A fitted model's guesses for materials that may not exist (not first-principles results):

[ML-r²SCAN] Sr7Mn4O15 [I4/mmm], pair of Sr_Mn and Mn_Sr antisite defects, charge: 0: antisite pair formation energy (nearby sites) = 5.7 eV
[ML-r²SCAN] Zn2Al [Pnma], pair of Al_Zn and Zn_Al antisite defects, charge: 0: antisite pair formation energy (nearby sites) = 0.1 eV